Estimates, from a fitted model

Columns: ML-estimated band gap [eV]; ML-estimated static permittivity; ML-estimated Debye temperature [K]; ML-estimated hardness [GPa]; ML-estimated formation enthalpy [eV/atom]
CuTi$_{0.95}$Zr$_{0.05}$SnS$_4$: 0.60, 41.3, 290, 2.30, -0.90
NdDyO$_3$ (space group Pnma, orthorhombic): 5.2, 23.2, 410, 7.1, -3.81
Zn0.67Cd0.33S: 3.1, 8.6, 290, 1.80, -0.94
Sn$_{0.93}$Al$_{0.07}$O$_2$: 4.0, 12.8, 550, 12.2, -2.04
HgBa$_7$O$_8$: 3.3, 30.2, 250, 3.84, -2.61
ZrW$_2$S$_{5.6}$O$_{2.4}$: 2.0, 11.2, 210, 2.93, -1.27
Zn0.7Ca0.3O: 3.8, 10.3, 390, 4.62, -2.22
Cs0.2Rb1.8PtCl4: 2.2, 4.89, 140, 0.75, -1.59
Ag$_3$As$_{0.92}$Sb$_{0.08}$S$_3$: 2.0, 21.8, 140, 1.03, -0.17
La$_5$NO$_{10}$: 3.5, 19.1, 370, 5.3, -3.27
Ag$_{0.04}$Ca$_{0.96}$Cu$_2$O$_7$Sr$_2$Tl: 1.3, 21.1, 370, 5.8, -1.92
Zn(AsCl6)2 (space group P-1): 3.0, 4.53, 160, 0.91, -0.79
Cs$_6$Al$_2$CoF$_{15}$: 4.5, 6.0, 240, 2.26, -3.26
K3Li4Bi7O14: 2.7, 16.7, 220, 2.61, -1.53
Cd$_{0.45}$Mg$_{0.3}$Ga$_{2.1}$Ag$_{0.2}$Te$_4$: 1.2, 12.0, 190, 2.26, -0.51
Rb$_2$SnBr$_{5.7}$I$_{0.3}$: 2.5, 7.9, 130, 0.68, -1.41
Mn$_2$Bi$_4$P$_2$O$_{15}$: 1.8, 24.7, 320, 4.91, -1.86
Cu$_{0.01}$Bi$_{1.9}$Cd$_{0.1}$S$_3$: 1.2, 75, 190, 1.27, -0.33
EuAs2BiO8: 3.1, 14.4, 340, 5.5, -2.01
SmNb3O9: 3.5, 38.3, 470, 7.8, -3.13
CaIn$_2$Se$_4$: 2.2, 13.5, 200, 1.67, -1.09
Ge$_{0.8}$Te$_{0.2}$O$_2$: 4.3, 12.0, 370, 6.8, -1.68
CsInF$_4$: 6.9, 8.0, 240, 1.55, -2.92
Cd$_3$Se$_2$Cl$_2$ (space group I2$_1$3, cubic): 2.6, 11.4, 170, 0.75, -0.93
K$_2$La$_2$B$_2$Se$_9$: 2.3, 11.8, 180, 2.10, -1.22
GaBiSeCl$_4$: 2.6, 11.2, 160, 1.03, -1.06
K3TbAs2S8 (space group C2/c): 2.2, 9.7, 200, 1.31, -1.06
Cd$_4$CoVS$_8$: 1.4, 12.4, 240, 2.35, -0.70
Yb$_{0.752}$In$_{1.128}$Sb$_{0.112}$S$_3$: 1.7, 20.4, 250, 2.83, -1.26
SrLu$_2$Te$_4$: 1.5, 14.6, 180, 1.91, -1.62
Sn2SbS1.88Se0.12I3: 1.6, 36.0, 150, 0.76, -0.40
EuAg$_2$(PS$_3$)$_2$: 2.4, 10.4, 220, 1.77, -0.74